Estimated by a model fitted to DFT

ML-estimated HSE06 predicts that a complex of substitutional Be on the Hf sublattice and W on the Hf site in monoclinic HfO2 (P21/c) (remark: shallow levels aren't counted) has a ε(+2/0) above the valence band maximum of 0.95 eV.